At the ML-DFT-r2SCAN level, amorphous Al2O3 with a crystalline RuTi metal gate, with 4.5 interfacial O atoms per nm² (remark: a learned potential made the glass; this method failed a lab check) shows an EWF of 4.25 eV.